A fitted model's guesses for materials that may not exist (not calculations).

[ML-r2SCAN meta-GGA] monazite-type yttrium phosphate, at 300 K: four phonon percent of heat carrying phonons scattering = 8.8
[ML-r2SCAN meta-GGA] La₂Y₃Pd₅Cl₃₀ in #1, at 300 K: four phonon percent of heat carrying phonons scattering = 15.5
[ML-r²SCAN+rVV10] Ba4MgCdSb2As2 in Ibam, at 300 K: four phonon percent of heat carrying phonons scattering = 8.8
[ML-r²SCAN+rVV10] Ba₂BS₆ in #14, at 300 K: four phonon percent of heat carrying phonons scattering = 10.3
[ML-r2SCAN meta-GGA] MgIn₂ZrN₄ in #121, at 300 K: four phonon percent of heat carrying phonons scattering = 3.62
[ML-r2SCAN meta-GGA] CaZnCl₄ in #4, at 300 K: four phonon percent of heat carrying phonons scattering = 18.0
[ML-r²SCAN+rVV10] TlHoSe2 in R-3m, at 300 K: four phonon percent of heat carrying phonons scattering = 20.4
[ML-r2SCAN meta-GGA] Li2MgSiSeS3 in Cm, at 300 K: four phonon percent of heat carrying phonons scattering = 8.9